Output of a DFT surrogate

Within ML-DFT (r2SCAN), the clinopyroxene NaScGe2O6 (110) surface is found to have an ionization energy of 7.33 eV.

the monoclinic Sr2SiS4 (10-1) surface [P21] was studied in ML-r2SCAN+rVV10, where its ionization energy equals 4.86 eV.